Surrogate-model predictions

Within estimated r2SCAN+rVV10, Fdd2 Ba3P4(010) on Cmcm CsCuO(110) is found to have a work of separation of 0.5 J/m².
Within estimated r2SCAN+rVV10, cubic LaZn(110) grown on CsCl-type TiRe(110) is found to have a work of separation of 3.17 J/m².